Estimated by a model fitted to DFT

Calculations on the Ni–Nb complex (Ni_i–Nb_Ga) in gallium monoarsenide (GaAs) with ML-estimated DFT-HSE06 yield a binding energy of the complex (positive if bound) for (Nb_Ga-Ni_i)^{•} formed from Nb_Ga^{•} + Ni_i^{×} of 0.21 eV.
Calculations on In on Al's site next to interstitial N in zinc-blende AlAs in F-43m with ML-estimated DFT-HSE06 yield a binding energy of the complex (positive if bound) for Fermi level in the middle of the gap of 0.07 eV.